Estimates for ideal, clean interfaces

Compound; Functional; Remark; Work of separation [J/m²]
hexagonal HfB2(10-11)/rhombohedral Bi(0001) junction; ML-r²SCAN+rVV10; -; 0.98
B1 NaI(110)/rhombohedral Ca2PI(10-14) junction; ML-r²SCAN+rVV10; -; 0.36
α-Mg3Sb2(0001)/orthorhombic YCuS2(001) junction; ML-r²SCAN+rVV10; -; 0.7
Tl(0001) on LaGaO3(120) (orthorhombic perovskite structure); ML-r²SCAN+rVV10; this method failed a lab check: a work of adhesion's change between two substrates; 0.65